β-Ga2O3/β-(AlxGa1−x)2O3 (x = 0.125) interface, pseudomorphic on β-Al0.25Ga1.75O3(001)
functional: an ML model of a dielectric-dependent hybrid+SOC
remark: this method failed a lab check
Ev(β-Ga2O3) - Ev(β-Al0.25Ga1.75O3): 0.0 eV

β-(InxGa1−x)2O3 (x = 0.25)/β-(AlxGa1−x)2O3 (x = 0.375) interface, pseudomorphic on β-Ga2O3(001)
functional: an ML model of a dielectric-dependent hybrid+SOC
remark: this method failed a lab check
Ev(β-In0.5Ga1.5O3) - Ev(β-Al0.75Ga1.25O3): 0.2 eV

Sr0.5Pb0.5Sn0.75Ti0.25O3/Sr0.5Ca0.5HfO3 on PbGeO3(001)
functional: an ML model of a dielectric-dependent hybrid+SOC
remark: this method failed a lab check
Ev(Sr0.5Pb0.5Sn0.75Ti0.25O3) - Ev(Sr0.5Ca0.5HfO3): 1.1 eV

LaLuxY1−xO3 (x = 0.75)/SrTiO3 interface, pseudomorphic on SrTiO3(001)
functional: an ML model of a dielectric-dependent hybrid+SOC
remark: this method failed a lab check
Ev(LaLu0.75Y0.25O3) - Ev(SrTiO3): 0.2 eV

β-Al0.25In0.25Ga1.5O3/β-AlGaO3 interface, pseudomorphic on β-AlGaO3(010)
functional: an ML model of a dielectric-dependent hybrid+SOC
remark: this method failed a lab check
Ev(β-Al0.25In0.25Ga1.5O3) - Ev(β-AlGaO3): 0.1 eV

AgNbO3/LaAl0.5In0.5O3 on KTaO3(001)
functional: an ML model of a dielectric-dependent hybrid+SOC
remark: this method failed a lab check
Ev(AgNbO3) - Ev(LaAl0.5In0.5O3): 0.9 eV

LaGaO3/SrxPb1−xTiO3 (x = 0.5) interface, pseudomorphic on KNbO3(001)
functional: an ML model of a dielectric-dependent hybrid+SOC
remark: this method failed a lab check
Ev(LaGaO3) - Ev(Sr0.5Pb0.5TiO3): -1.0 eV

β-Al0.25In0.5Ga1.25O3/β-Ga2O3 on β-Ga2O3(001)
functional: an ML model of a dielectric-dependent hybrid+SOC
remark: this method failed a lab check
Ev(β-Al0.25In0.5Ga1.25O3) - Ev(β-Ga2O3): 0.2 eV

β-(AlxGa1−x)2O3 (x = 0.625)/β-Al1.25In0.5Ga0.25O3 interface, pseudomorphic on β-AlGaO3(−201)
functional: an ML model of a dielectric-dependent hybrid+SOC
remark: this method failed a lab check
Ev(β-Al1.25Ga0.75O3) - Ev(β-Al1.25In0.5Ga0.25O3): -0.5 eV

β-Al0.5In0.25Ga1.25O3/β-(AlxGa1−x)2O3 (x = 0.75) interface, pseudomorphic on β-Al0.75In0.5Ga0.75O3(010)
functional: an ML model of a dielectric-dependent hybrid+SOC
remark: this method failed a lab check
Ev(β-Al0.5In0.25Ga1.25O3) - Ev(β-Al1.5Ga0.5O3): 0.2 eV

BiInO3/PbSnO3 interface, pseudomorphic on Ba0.5Sr0.5ZrO3(001)
functional: an ML model of a dielectric-dependent hybrid+SOC
remark: this method failed a lab check
Ev(BiInO3) - Ev(PbSnO3): 0.2 eV

LaScO3/K0.5Na0.5SbO3 on SrTiO3(001)
functional: an ML model of a dielectric-dependent hybrid+SOC
remark: this method failed a lab check
Ev(LaScO3) - Ev(K0.5Na0.5SbO3): 0.7 eV